ZnSO₃ (space group C2/m) | ML-r2SCAN+rVV10 | hole effective mass: 2.38 m_e
amorphous Ga57Ta36Ti7 oxynitride with 39% N | ML-r2SCAN (remark: a learned potential made the glass) | predicted band gap including tail states: 2.52 eV
Hf₃Sn₇O₂₀ (space group P2/m) | ML-r2SCAN | average electron effective mass: 0.33 m_e
CoTaO₄ (space group P2/c) | ML-HSE06 | high-frequency dielectric constant: 5.85
interface between Ni (001) and zabuyelite-structured Li₂CO₃ (001) | ML-r2SCAN+rVV10 with HSE06 band edges | n-type Schottky barrier height: 3.75 eV
amorphous Ta70Ga30 oxynitride with 37% N | ML-r2SCAN (remark: a learned potential made the glass) | E_form: -2.01 eV/atom
LaTmS₃ (space group P2₁/m) | ML-r2SCAN+rVV10 | Tr(κL)/3 of the isotopically pure material at room temperature (BTE, r2SCAN functional): 3.3 W/(m·K)
CuMg₂GaS₄ (space group I-42m), N_S defect | ML-r2SCAN with HSE06 band edges (remark: further charges may be stable) | donor level (+1/0) above Ev: 0.41 eV
V₂C/β-Ga₂O₃ (010) metal-semiconductor junction | ML-r2SCAN | interface energy E_int: 1.48 J m⁻²
Na₂LiRe₃O₆(10-10) surface (space group P6₃/mmc), from the bulk band edges | ML-r2SCAN | E_vac − E_VBM: 3.97 eV
F-43m BeTe(110) on P63/mmc BN(0001) | ML-r2SCAN+rVV10 with HSE06 band edges | valence band lineup (BeTe measured from BN): 1.26 eV
Ge₂₇S₂₂Sb₅₁ glass | ML-r2SCAN (remark: a learned potential made the glass) | static k value: 32.0
BaPdS₂ (010) on top of cubic CdS (100) | ML-r2SCAN+rVV10 (remark: this method failed a lab check) | separation work: 0.73 J m⁻²
corundum-type cobalt(III) oxide, neutral Va_Co defect, Co-rich growth conditions | ML-r2SCAN | formation energy E_f: 4.98 eV
K₂LaTa₃O₁₀ (space group P23) | ML-r2SCAN+U | K0: 112 GPa
Rb₃SnOF₅(012) surface (space group P2₁) | ML-r2SCAN | E_vac − E_VBM: 4.86 eV
Fd-3m SrPd2(110) on P21/c SrBiO3(010) | ML-r2SCAN+rVV10 with HSE06 band edges (remark: this method failed a lab check) | n-type Schottky barrier height: 0.01 eV
Ta₉Nb₁₇Sn(102) surface (space group Pm) | ML-r2SCAN | surface energy: 2.42 J m⁻²
AgGePS(010) surface (space group Pca2₁) | ML-r2SCAN | E_vac − E_VBM: 5.49 eV
Ba₂AgSb (space group Fm-3m), C_Sb defect, growth conditions most conducive to defect formation | ML-r2SCAN+rVV10 with HSE06 band edges (remark: further charges may be stable) | energy of defect formation with the Fermi level at the gap centre: 4.09 eV
C₁₃H₁₈N₄O₂ (space group P-1) | ML-r2SCAN (remark: without LO-TO splitting) | highest-frequency Γ mode without LO–TO splitting: 3238 cm^-1
Tl₂Cu₂SnTe₄ (space group Ibam) | ML-GW (G₀W₀@HSE06) | predicted bandgap: 0.50 eV
KNaHgTe (space group F-43m) | ML-G0W0 with spin-orbit coupling | predicted bandgap: 2.15 eV
CaSrGaNbO6 (space group F-43m) | ML-PBE0 (remark: without LO-TO splitting) | highest-frequency Γ mode without LO–TO splitting: 872 cm^-1